amorphous Si69Al31 oxide was studied in ML-r2SCAN+rVV10 (remark: a learned potential made the glass), where its mean coordination of the cations equals 4.04.